{"formula": "P63/mmc MoSe2(0001) on I-42d CuGaSe2(110)", "xc": "ML-r²SCAN+rVV10 with HSE06 band edges", "VBO (MoSe2 relative to CuGaSe2) [eV]": 0.24}
{"formula": "melt-quenched amorphous In₁₅.₃Ta₁₃.₁Zn₈O₆₃.₆", "xc": "ML-r²SCAN+rVV10", "remark": "a learned potential made the glass", "density (d) [g cm⁻³]": 7.29}